Output of a DFT surrogate for real and hypothetical materials.

1. ZrP$_{2}$S$_{6}$ in P4$_{2}$/m, substitutional N on the S site (N$_\text{S}$): ML-r²SCAN with HSE06 band edges (remark: further charges may be stable) (0/−1) acceptor level below the conduction band 1.74 eV
2. NaIrNp2S4 in P-3m1: ML-r2SCAN density of electronic states at ε$_{F}$ 0.177 per eV per atom
3. Si$_{2}$B$_{11}$As in Cm: ML-r²SCAN+rVV10 crystallographic density D$_{x}$ 3.02 g/cm3
4. YK$_{2}$As$_{5}$O$_{15}$ in P4/mbm: ML-r2SCAN effective electron mass in the c direction 0.39 m_e
5. Sr3Ag2 in I41/acd: ML-r2SCAN longitudinal acoustic velocity 2.93 km/s
6. CaAgAs(0001) with a Tl2PtCl6(100) overlayer, fit 2: ML-r²SCAN+rVV10 interfacial dipole energy 2.03 eV
7. Al$_{6}$Cu$_{2}$NiCa$_{3}$ in R$\bar{3}$m: ML-r2SCAN unscreened free-carrier plasma energy ħω_p 4.51 eV
8. P63/mmc CuS(0001) on I4/mmm Pt2Si(101): ML-r²SCAN+rVV10 contact potential difference -1.26 eV
9. Bi$_{3}$Cr$_{21}$Be$_{4}$Br$_{40}$ in P31m: ML-r²SCAN+rVV10 electron spin polarisation at ε$_{F}$ 100 %
10. NaSe$_{2}$ (sodium tetraselenide) in Pa$\bar{3}$: ML-r²SCAN+rVV10 electron effective mass m$_{n}$* (density of states) 5.3 m_e
11. Pd$_{2}$RhS$_{2}$ in Ibam: ML-r2SCAN ρλ along the worst axis 24.4 ×10⁻¹⁶ Ω m²
12. C$_{3}$RhGa$_{3}$Si$_{2}$ in P$\bar{6}$2m: ML-r2SCAN ε$_{2}$ at 1.5 eV excluding the intraband (Drude) term 9.6
13. Ga$_{4}$AgPt$_{2}$Ba in R$\bar{3}$m: ML-r2SCAN ρλ along the worst axis 54 ×10⁻¹⁶ Ω m²
14. YRu3Ga2 in P6/mmm: ML-r2SCAN Young's modulus E 178 GPa
15. Au$_{26}$Cu$_{3}$Mn$_{12}$La$_{2}$ in R$\bar{3}$, neutral Cu-site vacancy (V$_\text{Cu}$): ML-LDA ΔM$_{tot}$ per vacancy 0.096 Bohr magnetons
16. Sr$_{10}$Se$_{11}$ in P$\bar{1}$: ML-r²SCAN+U elastic tensor component C$_{12}$ 22 GPa